Estimated by a model fitted to DFT

ML-predicted r²SCAN+rVV10 gives a film of cubic LaSn<sub>3</sub>(111) on α-V<sub>3</sub>S(110) an interfacial work of separation of 1.99 J m-2.
ML-predicted r²SCAN+rVV10 gives P-43n Ag3PO4(100) on Fm-3m NaCl(100) an interfacial work of separation of 0.59 J m-2.
ML-predicted r²SCAN+rVV10 gives a film of rhombohedral BaTiO<sub>3</sub>(11-20) on tetragonal Cu<sub>2</sub>S(101) an interfacial work of separation of 0.66 J m-2.
ML-predicted r²SCAN+rVV10 gives a film of trigonal Ag<sub>2</sub>F(10-10) on delafossite PtCoO<sub>2</sub>(01-12) an interfacial work of separation of 1.54 J m-2.
ML-predicted r²SCAN+rVV10 gives a film of monoclinic Sr<sub>2</sub>Ru<sub>3</sub>O<sub>10</sub>(10-1) on tetragonal CuGaS<sub>2</sub>(101) (remark: this method failed a lab check: work of separation) an interfacial work of separation of 0.89 J m-2.
ML-predicted r²SCAN+rVV10 predicts that a film of cubic ZnSe(100) on trigonal CaMg<sub>2</sub>Bi<sub>2</sub>(0001) has an interfacial work of separation of 0.86 J m-2.
ML-predicted r²SCAN+rVV10 gives a film of β-TeO<sub>3</sub>(01-12) on antiperovskite K<sub>3</sub>AuO(110) an interfacial work of separation of 1.7 J m-2.
ML-predicted r²SCAN+rVV10 gives a film of hexagonal ZrNi<sub>3</sub>(10-11) on wurtz-kesterite Ag<sub>2</sub>ZnSiS<sub>4</sub>(010) (remark: this method failed a lab check: work of separation) an interfacial work of separation of 2.22 J m-2.
ML-predicted r²SCAN+rVV10 gives a film of tetragonal CoPt(101) on orthorhombic HfSi(110) an interfacial work of separation of 3.47 J m-2.
ML-predicted r²SCAN+rVV10 predicts that a film of α-MoGe<sub>2</sub>(100) on hexagonal WN(0001) has an interfacial work of separation of 4.38 J m-2.
ML-predicted r²SCAN+rVV10 predicts that F-43m GaP(110) on Fm-3m Mg2Ge(110) has an interfacial work of separation of 1.1 J m-2.
ML-predicted r²SCAN+rVV10 predicts that R-3m Ba2PCl(0001) on F-43m GaAs(111)A has an interfacial work of separation of 0.61 J m-2.
ML-predicted r²SCAN+rVV10 predicts that a film of trigonal Ta<sub>2</sub>C(01-11) on orthorhombic Li<sub>2</sub>PdO<sub>2</sub>(001) (remark: this method failed a lab check: work of separation) has an interfacial work of separation of 2.23 J m-2.
ML-predicted r²SCAN+rVV10 gives a film of tetragonal Nb<sub>5</sub>Si<sub>3</sub>(100) on cubic YN(100) (remark: this method failed a lab check: work of separation) an interfacial work of separation of 2.36 J m-2.
ML-predicted r²SCAN+rVV10 predicts that Fd-3m ScNi2(111) on P63/mmc Li3As(0001) (remark: this method failed a lab check: work of separation) has an interfacial work of separation of 1.71 J m-2.
ML-predicted r²SCAN+rVV10 gives a film of tetragonal Cu<sub>2</sub>CdSiTe<sub>4</sub>(103) on trigonal Tm<sub>2</sub>O<sub>2</sub>S(0001) an interfacial work of separation of 0.5 J m-2.